These calculated values have been blurred a little, so none is exact.

For the hole barrier from the film into the substrate for CuAlO2(10-10) (P63/mmc) deposited on BaO(100) (Fm-3m), the approximate r²SCAN+rVV10 with HSE06 band edges value is about -1.3 eV.
Estimated hole barrier from the film into the substrate for CdSe(100) (F-43m) deposited on BaTiO3(100) (Amm2) (approximate r²SCAN+rVV10 with HSE06 band edges): 2.6 eV.
As for NaSb0.75Ta0.25O3/YGaO3, coherently strained to (001)-oriented SrTiO3 (remark: this method failed a lab check: barrier for electrons), the electron barrier from the first layer into the second layer with approximate dielectric-dependent hybrid + SOC comes out at 2.56 eV.
At the approximate r²SCAN level, the three-dimensional diffusion barrier (upper limit) for Cl migration by the interstitial mechanism in GeO2 (P3121, α-quartz, charge +1) is about 1.63 eV.
Method: approximate HSE; property: Eb (neutral defects, > 0 is attractive); structure: an aluminum-on-indium substitution next to a tungsten-on-indium substitution in cubic In2O3; value: about 0.13 eV.
For SrH2(001) (Pnma) deposited on InGaSb2(001) (P-4m2) [zincblende (100)], the hole barrier from the film into the substrate expected from approximate r²SCAN+rVV10 with HSE06 band edges is about -3.3 eV.
In approximate r²SCAN+rVV10 with HSE06 band edges, the hole barrier from the bottom layer into the top layer associated with ZrNCl on MoSi2N4 (remark: this method failed a lab check: barrier for holes) is about 1.9 eV.
The approximate r²SCAN with HSE06 band edges prediction for the n-type SBH of an IrO2 contact to ZnO(000-1) (remark: this method failed its lab check) is about 0.42 eV.
Approximate r²SCAN (Ansatz, on VASP's structure, k points: 4) puts the segregation energy relative to the bulk for As_Si in the film at the a-Ti0.50Si0.50/Si interface (sample 1, site 1, neighbors: 4 Ti, 1 Si) at about -1.09 eV.
The entry for In on Sn's site next to Y on Sn's site in alpha-SnO (P4/nmm) records the approximate HSE Eb (neutral defects, > 0 is attractive) as about 1.4 eV.
In the approximate HSE description of a lithium-on-zinc substitution next to an indium-site vacancy in GaInO4Zn (P2/m, modeled as an ordered alloy) (remark: Li_Zn–v_In can rearrange into a lower defect), the metastable (2-/3-) thermodynamic transition level below the conduction band edge is about 1.48 eV.
The approximate r²SCAN+rVV10 with HSE06 band edges prediction for the electron barrier from the bottom layer into the top layer of In2Se3-tet on PbI2 is about 0.46 eV.
When monolayer WSe2 stacked on monolayer ZrSe3 (remark: this method failed a lab check: barrier for holes) is treated with approximate r²SCAN+rVV10 with HSE06 band edges, the hole barrier from the bottom layer into the top layer is about -0.82 eV.
For a system consisting of a calcium-on-yttrium substitution next to a fluorine-on-oxygen substitution in cubic O3Y2, the approximate r²SCAN E_rel (lowest found at r = 4.33 Å, q = 0, zero at the nearest pair) is about 0.2 eV.
With exchange and correlation described by approximate r²SCAN+rVV10, the work per unit area to rigidly separate the interface for TaSe2/monolayer GaSe is about 0.06 J m-2.
Note on InSb0.6875As0.3125/Al0.5625In0.4375Sb, coherently strained to (110)-oriented AlSb: hole barrier from the first layer into the second layer with approximate HSE06 + SOC is 0.01 eV.
The approximate r²SCAN+rVV10 functional places the work of separation for Mo2N(001) (I41/amd) on top of Ni3P(110) (I-4) at about 3.48 J m-2.
